V$_{3}$Fe$_{3}$Sn$_{4}$ in Cm by ML-r²SCAN -> ε$_{2}$^inter(2 eV) 22.2
Cu$_{3}$Al$_{2}$ in P$\bar{3}$m1 by ML-r²SCAN -> largest atom-resolved magnetic moment 0.174 μ_B
Li$_{10}$Zn$_{2}$Ni$_{6}$WO$_{17}$ in Pmm2 by ML-r²SCAN shifted to the HSE06 gap -> photon energy at which the direct absorption coefficient reaches 10 μm⁻¹ 2.02 eV
BaSr$_{4}$Ga$_{3}$Fe$_{4}$ in Cmmm by ML-r²SCAN -> energetic preference for ferromagnetism over the lowest-lying alternative ordering -21 meV per magnetic atom